Surrogate-model predictions

When Sn on Al's site next to Ta on Al's site in alpha-Al2O3 (space group R-3c) is calculated with ML-estimated HSE06 hybrid DFT (remark: shallow levels aren't counted), the triple acceptor level (3−/2−) above E_v is 7.7 eV. When the Li–Ba complex (Li_Hf–Ba_Hf) in monoclinic HfO₂ is calculated with surrogate HSE06 hybrid DFT, the E_bind (isolated defects minus complex) for Ba_Hf′′ + Li_Hf′ ⇌ (Ba_Hf-Li_Hf)′′′ is 1.66 eV. When Mn on Zn's site next to N on O's site in wurtzite ZnO (space group P63mc) is calculated with surrogate HSE06 hybrid DFT, the E_bind (isolated defects minus complex) for Mn_Zn× + N_O× ⇌ (Mn_Zn-N_O)× is 0.88 eV. When Pd migration by the interstitial mechanism in La2O3 (space group P-3m1) (hexagonal, charge +2) is calculated with estimated r2SCAN meta-GGA, the migration barrier is 1.5 eV. We ran ML-predicted HSE06 hybrid DFT on the Be–In complex (Beᵢ–In_C) in 4H-SiC (remark: shallow levels aren't counted) and found that its double donor level (+/2+) above E_v is 0.49 eV. We ran estimated HSE06 hybrid DFT on the vacancy–Cl complex (V_O–Cl_O) in MgO (space group Fm3̄m) (remark: shallow levels aren't counted) and found that its triple donor level (2+/3+) above E_v is 2.3 eV. We ran surrogate HSE06 hybrid DFT on the Mn–F complex (Mnᵢ–Fᵢ) in diamond-cubic Ge and found that its E_bind (isolated defects minus complex) for neutral defects is 1.36 eV. When Bi on Si's site next to interstitial Fe in diamond cubic Si (space group Fd-3m) is calculated with estimated HSE06 hybrid DFT, the E_bind (isolated defects minus complex) for Bi_Si× + Feᵢ× ⇌ (Bi_Si-Feᵢ)× is 0.09 eV. When the Co–Mg complex (Coᵢ–Mg_Hf) in HfZrO₄ (space group Pc) (ordered alloy structure) is calculated with ML-estimated HSE06 hybrid DFT (remark: shallow levels aren't counted), the donor level (0/+) above E_v is 2 eV. When the S–K complex (S_O–K_Si) in quartz (SiO₂) (space group P3₂21) is calculated with ML-predicted HSE06 hybrid DFT, the E_bind (isolated defects minus complex) for neutral defects is 4.31 eV. When the Na–Br complex (Na_Zr–Br_O) in ZrSiO₄ (space group I4₁/amd) is calculated with ML-estimated HSE06 hybrid DFT (remark: shallow levels aren't counted), the double acceptor level (2−/−) above E_v is 1.63 eV. When Fe on Al's site next to interstitial Mn in wurtzite AlN (space group P63mc) is calculated with ML-predicted HSE06 hybrid DFT, the E_bind (isolated defects minus complex) for Fe_Al× + Mnᵢ• ⇌ (Fe_Al-Mnᵢ)• is 1.01 eV.